Machine-learning estimates, not calculations

tetragonal TaTe4(110) deposited on L12 VRh3(110); estimated r²SCAN+rVV10; work of separation: 2.7 J/m^2
rhombohedral RbSmSe2(0001) deposited on trigonal BaMg2Bi2(0001); estimated r²SCAN+rVV10; work of separation: 0.3 J/m^2
hexagonal Co(0001) deposited on monoclinic PbTi3O7(100); estimated r²SCAN+rVV10 (remark: this method failed a lab check: work of separation); work of separation: 0.9 J/m^2
matlockite-type PbBrF(001) deposited on tetragonal Ba3TiS5(001); estimated r²SCAN+rVV10; work of separation: 0.7 J/m^2
monoclinic HfTe3(001) deposited on trigonal Ta2C(01-11); estimated r²SCAN+rVV10; work of separation: 1.6 J/m^2
cubic CdTe(110) deposited on orthorhombic Ba2ZnAs2(010); estimated r²SCAN+rVV10; work of separation: 0.5 J/m^2
Im-3m W(100) on Pnma SrNbO3(101); estimated r²SCAN+rVV10; work of separation: 3.2 J/m^2
cubic HoTl(110) deposited on α-Ta(110); estimated r²SCAN+rVV10; work of separation: 3.1 J/m^2
rhombohedral InF3(10-14) deposited on orthorhombic antiperovskite Ba3GeO(010); estimated r²SCAN+rVV10; work of separation: 1.9 J/m^2
P4/mmm Ba2Nb5O9(001) on P63/mmc LiO(10-12); estimated r²SCAN+rVV10 (remark: this method failed a lab check: work of separation); work of separation: 2.2 J/m^2
InSe(0001) (P63/mmc) deposited on SiO2(001) (I-42d); estimated r²SCAN+rVV10; work of separation: 0.4 J/m^2
orthorhombic PtGe(001) deposited on cubic YPd3(100); estimated r²SCAN+rVV10; work of separation: 3 J/m^2
tetragonal NbAs(001) deposited on body-centered cubic Nb(111); estimated r²SCAN+rVV10; work of separation: 4.6 J/m^2
hexagonal ScB2(0001) deposited on tetragonal FePt(001); estimated r²SCAN+rVV10; work of separation: 6 J/m^2
cubic HoTl(110) deposited on orthorhombic BaCO3(101); estimated r²SCAN+rVV10 (remark: this method failed a lab check: work of separation); work of separation: 0.9 J/m^2
orthorhombic Nb3B4(001) deposited on tetragonal SnO2(110); estimated r²SCAN+rVV10 (remark: this method failed a lab check: work of separation); work of separation: 3.3 J/m^2